Estimated by a model fitted to DFT

Q: What does ML-estimated r2SCAN+rVV10 give for La$_{2}$O$_{3}$(01$\bar{1}$1) (P$\bar{3}$m1) on CaWO$_{4}$(001) (I4$_{1}$/a)?
A: The work of separation is 1.1 J/m².

Task: estimate the ML-estimated r2SCAN+rVV10 result for Nb(110) in contact with MgB$_{2}$(10$\bar{1}$1) (remark: this method has passed no lab check, and failed one on pairs that react).
Answer: work of separation 3.7 J/m²

Q: What does ML-estimated r2SCAN+rVV10 give for RbLaSe$_{2}$(11$\bar{2}$0) (R$\bar{3}$m) on KrF$_{2}$(101) (I4/mmm)?
A: The work of separation is 2.1 J/m².

Task: estimate the ML-estimated r2SCAN+rVV10 result for Co(111) (Fm$\bar{3}$m) on KBrO$_{3}$(11$\bar{2}$0) (R3m) (remark: this method failed a lab check: work of separation).
Answer: work of separation 3.5 J/m²

Task: estimate the ML-estimated r2SCAN+rVV10 result for Pd(100) (Fm$\bar{3}$m) on Mo$_{3}$Al$_{2}$C(100) (P4$_{1}$32).
Answer: work of separation 4.5 J/m²

Q: What does ML-estimated r2SCAN+rVV10 give for Cr$_{3}$C(010) (Pnma) on Nb(110) (Im$\bar{3}$m)?
A: The work of separation is 5.3 J/m².

Task: estimate the ML-estimated r2SCAN+rVV10 result for TbTe(100) (Fm$\bar{3}$m) on YZn(111) (Pm$\bar{3}$m).
Answer: work of separation 1.4 J/m²

Task: estimate the ML-estimated r2SCAN+rVV10 result for Cmcm Y3Ge4(001) on Pm-3m TiRe(111).
Answer: work of separation 3.8 J/m²